compound & symmetry & method & ωp [eV] \\
\hline
ZrCrSi & I4/mmm & ML-DFT-r2SCAN & 3.0 \\
CoPd3Pt2 & P4/mmm & ML-DFT-r2SCAN & 6.4 \\